# Predictions of a model fitted to DFT for known or invented materials (not calculations)

Crystal & Space group & Case & Method & Remark & Result \\
\hline
amorphous Ta$_{0.7}$Ga$_{0.3}$O$_{2.2}$/GaN interface & - & - & ML-r²SCAN with hybrid band edges & a learned potential made the glass; this method failed a lab check & electron injection barrier 1.51 eV \\
cubic Sr$_{6}$TiO$_{8}$ & Fm$\bar{3}$m, cubic & Cl at the O position, growth conditions giving the lowest defect formation energy & ML-r²SCAN with HSE06 band edges & further charges may be stable & defect formation energy with E$_{F}$ halfway between the VBM and CBM -0.86 eV \\
rhombohedral Rb$_{3}$AlSn$_{2}$O$_{7}$(11$\bar{2}$0) slab & R3m, rhombohedral & from the bulk band edges & ML-hybrid DFT (HSE06) & - & ionization potential 5.41 eV \\
tetragonal Ca$_{2}$MnRh$_{3}$As$_{4}$ & P$\bar{4}$m2, tetragonal & - & ML-DFT (r2SCAN) & - & predicted band gap 0.00 eV \\
orthorhombic Fe$_{3}$RhIr$_{2}$ & Cmmm, orthorhombic & - & ML-DFT (r2SCAN) & - & plasma frequency 3.72 eV \\
Mo$_{2}$N in contact with InGaP$_{2}$(001) & - & - & ML-DFT (r2SCAN) & - & areal energy density of the interface 0.88 J m-2 \\
1L-h-BN in contact with TiTe$_{2}$ & - & - & ML-r²SCAN+rVV10 & - & W$_{ad}$ (unrelaxed) 0.25 J m-2 \\
orthorhombic Os$_{14}$H$_{12}$YCl$_{5}$O$_{8}$ & Aea2, orthorhombic & neutral Cl-site vacancy, chlorine chemical potential at its upper limit & ML-r²SCAN+rVV10 & - & ΔE$_{f}$ 2.45 eV \\
monoclinic MnIn$_{17}$Ga$_{18}$As$_{35}$S & Pm, monoclinic & - & ML-r²SCAN+rVV10 & - & bulk elastic modulus 66 GPa \\
monolayer HfS2 on ZrSiSe & - & - & ML-r²SCAN+rVV10 with HSE06 band edges & this method failed a lab check & n-type SBH 0.29 eV \\
tetragonal V$_{4}$OsSi$_{3}$ & I4/mcm, tetragonal & - & ML-DFT (r2SCAN) & - & G 121 GPa \\
NbNi$_{3}$ in contact with Si(110) & - & - & ML-DFT (r2SCAN) & - & areal energy density of the interface -0.03 J m-2 \\